Calculated results with some random noise added

With approximate HSE, we obtain for the sulfur-tungsten pair (SO–WHf) in monoclinic HfO2 in P2_1/c, #14 (remark: S_O–W_Hf(+8) may not be converged; the host may rearrange around S_O–W_Hf(+8); S_O(+8) may not be converged; a level of S_O–W_Hf may be missing) a binding energy (positive if they attract) (Fermi level at the host's own trapped hole's level) of -2.57 eV. With approximate HSE, we obtain for the fluorine-fluorine pair (F_{i}–F_{i}) in GaN (remark: the host may rearrange around F_i–F_i(+2); a lower state of F_i–F_i(+2) may be missing; F_i can rearrange into a lower defect) a binding energy (positive if they attract) (F_i(+1) + F_i(+1) → F_i–F_i(+2)) of 3.45 eV. Calculations on the germanium-sodium pair (Ge_{Si}–Na_{i}) in Si with approximate HSE yield a binding energy (positive if they attract) (between neutral defects) of -0.09 eV.